Estimates, from a fitted model

Columns: ML-estimated band gap [eV]; ML-estimated incompressibility [GPa]; ML-estimated high-frequency dielectric constant; ML-estimated fusion temperature [K]
Ba4HO12Ta3: 4.00, 120, 4.3, 1924
BaLi3MnN3: 1.05, 68, 5.9, 1296
Ag2EuSe4Sn: 1.53, 38.5, 8, 1103
C2/m Sr2Zn0.53Ni0.47TeO6: 3.88, 134, 3.7, 1757
C3GeSi4: 2.16, 176, 7.6, 2074
Sn0.95Zr0.05O2: 3.98, 209, 4.0, 2120
AuH: 2.11, 59, 9, 616
CsScMg0.5Zn0.5Se3: 2.18, 30.3, 5.2, 1462
Os0.53Ru0.47InS: 0.64, 112, 14, 1396
Bi4Cd3KO12: 1.84, 111, 5.6, 1252
LiBr0.1I0.9: 5.84, 20.6, 3.7, 746
R3m Na6Nb4Pb3S16: 1.96, 32.1, 6.6, 1070
Rb3Ti3S0.1Te10.9: 0.49, 22.0, 10, 957
TlGe0.14Al0.86Se2: 1.98, 26.3, 7.0, 1022
AgB3P2S10: 2.77, 20.5, 5.1, 785
Br18O9Sr13V2: 2.61, 30.7, 3.3, 1128
As5NO14Sr3: 4.20, 61, 3.0, 1226
Sn0.1Ge0.9Se: 1.08, 33.6, 15, 786
C2/m Mg2Na3O6Sb: 4.73, 103, 2.9, 1893
R-3m BiI5Li2: 1.75, 15.1, 6.2, 745
TaIr0.94Os0.06Sn: 1.66, 187, 15, 2115
Sr0.8Ba0.2SSiO5: 7.13, 67, 2.8, 1363
Al2Mn3O5S2Sc2: 1.93, 121, 5.5, 1849
Ba2HoInSe5: 2.28, 44.1, 5.9, 1508
Na2Ti0.08Sn0.92O3: 4.06, 85, 3.1, 1536
R-3 Cl12Te2Ti: 2.65, 10.9, 4.0, 418
Immm Rb2Na0.92K0.08HfF6: 4.74, 36.9, 2.2, 1179
Li2NaInCl6: 4.84, 22.1, 2.8, 750
CaLa2O6V: 0.97, 128, 4.6, 2220
Sm0.7La0.3ZnAsO: 1.61, 86, 9, 1847
CsHgPrS3: 3.00, 32.4, 5.2, 1274
Bi3Ge2IO11: 3.29, 70, 4.7, 1166